Machine-learning estimates for possibly hypothetical materials:

compound & symmetry & functional & formation energy [eV per atom] \\
\hline
AsBiGaTi$_{9}$ & P4/nmm & ML-r2SCAN & -0.4 \\
HfCu3Ni4AgO & P21/c & ML-r2SCAN & -0.4 \\
Ga$_{4}$LaTi$_{2}$ & I4/mmm & ML-r2SCAN & -0.5 \\
La15W8SbO48 & Cm & ML-HSEsol & -3.0 \\
In$_{3}$La$_{2}$MgZn$_{4}$ & P-4m2 & ML-r2SCAN & -0.4 \\
BaCu4Ge3Te5Se & C2 & ML-r2SCAN & -0.4 \\
Al$_{2}$Ga$_{2}$LiS$_{3}$SbTe$_{2}$ & I-4m2 & ML-r2SCANh & -0.9 \\
Cd$_{2}$Na$_{4}$SSe$_{4}$Te$_{3}$Zr$_{2}$ & P-1 & ML-r2SCAN+rVV10 & -1.2 \\
Bi$_{4}$Pd$_{3}$Sr$_{2}$ & I4/mmm & ML-r2SCAN+rVV10 & -0.6 \\
BaN$_{4}$Nb$_{2}$ & P2$_{1}$/m & ML-HSE06 & -1.0 \\
CoGa2Se4 & Pna21 & ML-r2SCAN+rVV10 & -0.6 \\
BaCdS$_{2}$ & Pnma & ML-rev-vdW-DF2 & -1.5 \\